Neural-network predictions for real and hypothetical materials (not calculations)

a-Sb17Se43Si12Te28; an ML model of a learned potential; density ρ 4.68 g/cm3
amorphous Ge37Ga7Te41Se15; an ML model of a learned potential; density ρ 5.15 g/cm3
a-As49Sb21Te30; an ML model of a learned potential; density ρ 5.53 g/cm3
a-Si0.38Al0.28Y0.19Ti0.15O1.765; an ML model of a learned potential; density ρ 3.21 g/cm3
a-Sc0.47Si0.34La0.19OxNy (N/(N+O) = 0.12); an ML model of a learned potential; density ρ 4.05 g/cm3
a-Sb18Se73Si9; an ML model of a learned potential; density ρ 4.43 g/cm3
a-Si0.49Al0.39Ta0.12O1.865; an ML model of a learned potential; density ρ 3.05 g/cm3
amorphous Mg29As19S52; an ML model of a learned potential; density ρ 2.92 g/cm3
a-Si0.83Ti0.17O2; an ML model of a learned potential; density ρ 2.31 g/cm3
amorphous Si28Mg27Al26La19 oxide; an ML model of a learned potential; density ρ 3.60 g/cm3
a-Si0.83Y0.17OxNy (N/(N+O) = 0.37); an ML model of a learned potential; density ρ 3.11 g/cm3
a-Si0.77Ta0.14Ti0.09OxNy (N/(N+O) = 0.39); an ML model of a learned potential; density ρ 3.54 g/cm3
amorphous Ge29Sb28S43; an ML model of a learned potential; density ρ 4.20 g/cm3
a-Si0.68Mg0.32OxNy (N/(N+O) = 0.4); an ML model of a learned potential; density ρ 2.75 g/cm3
a-Ge22Sb22Se50Te6; an ML model of a learned potential; density ρ 4.91 g/cm3
a-Al0.87Mg0.13OxNy (N/(N+O) = 0.09); an ML model of a learned potential; density ρ 2.92 g/cm3